Formula	Symmetry	System	Method	Remark	Result
a-Si0.125B0.705C0.17:H (12 at.% H, density 2.343 g/cm³)	-	-	ML-r²SCAN with HSE06's shift	a learned potential made the glass; this method failed a lab check	n(633 nm) 3.33
Ba2CaB6O12	R-3	-	ML-HSE06 hybrid DFT	-	index of refraction (n) 1.638
Pt3Sn(111)/Mo2N(100)	-	-	ML-r²SCAN+rVV10	-	separation between the metal and substrate slabs 2.27 Å
CaIn3O(PO4)3	P21/m	at 300 K	ML-r²SCAN+U	-	cutoff frequency for 90% of the phonon heat transport 155 cm^-1
Sr3In2As4	Pnnm	-	ML-r²SCAN and r²SCAN+rVV10	-	highest LO frequency of the IR-active modes 224 cm^-1
EuPuBO6	P212121	-	ML-r2SCAN meta-GGA	-	m*_DOS,h 7.6 mₑ
Si/AlAs0.875P0.125 on GaAs(001)	-	-	ML-HSE06+SOC	-	predicted band gap E_g of AlAs0.875P0.125 1.84 eV
V2Ru3Pt	Cmmm	-	ML-r2SCAN meta-GGA	-	predicted E_g^SOC 0.00 eV
Sr10Zr5Ni6Rh4	P-1	-	ML-r2SCAN meta-GGA	-	⟨ε_2^inter⟩ (800–2500 nm) 29.6
AcBS3	Pna21	-	ML-r²SCAN+SOC	-	r2SCAN E_g w/ SOC 3.12 eV
La4NiGa	C2/c	-	ML-r2SCAN meta-GGA	-	√⟨v_F²⟩ 2.52 ×10⁵ m/s
Sc2HfPdC	C2/m	-	ML-r2SCAN meta-GGA	-	L* 71.5